Estimates, from a fitted model

# ML-estimated bulk modulus [gigapascals]; ML-estimated formation enthalpy [eV/atom]; ML-estimated melting point [K]; ML-estimated volume per atom [Å³]; ML-estimated room-temperature thermal conductivity [W/(cm K)]
Zn2B2H4O7 54 -1.82 891 9.38 0.0279
Zn2SiP2O9 66 -2.52 1258 12.66 0.0208
Cr2 Ge1 O4 133 -2.06 1740 11.15 0.0361
Ge0.85Sn0.15 71 0.02 848 24.1 0.052
TlHWO3 37.7 -1.49 929 14.82 0.0169
Co0.1Ni0.9Si 167 -0.46 1241 12.05 0.406
I1 Na3 Ni2 O6 73 -1.41 1334 12.33 0.0207
ZrZnN2 174 -1.17 1996 12.35 0.074
Zr4Nb2F 130 -0.77 1705 19.30 0.063
Ba2 Br4 H3 La1 30.2 -1.80 1117 25.5 0.0124
Cr2H12C3I2O7 18.7 -0.93 604 11.84 0.0127
Ti0.84V0.16 106 0.01 1584 16.94 0.140
trigonal Cd0.98Ni0.02O2H2 (P-3m1, #164) 39.4 -1.15 869 9.79 0.054
Cr2 Li2 O7 31.1 -1.90 701 12.54 0.0254
Ir3GeO6.4Se1.6 192 -0.99 1529 12.07 0.059
H5 Mg2 Rb1 31.2 -0.29 891 13.39 0.0449
La3ZrB2N3O17 76 -2.25 1324 12.41 0.0218
Ti2AlC0.19N0.81 168 -1.12 2285 13.11 0.260
Ca1 Co1 Ge3 81 -0.42 1117 18.06 0.188
Al1 C1 Gd2 69 -0.50 1688 21.7 0.069
Mn0.02Cr0.98 154 0.06 2090 12.01 0.309
Ni4Sb3.57Sn8.43 82 -0.22 910 21.8 0.358
Ni4 Pr1 Sn1 126 -0.42 1466 15.31 0.125
Li1 Mo3 Pd2 189 -0.08 1600 14.81 0.312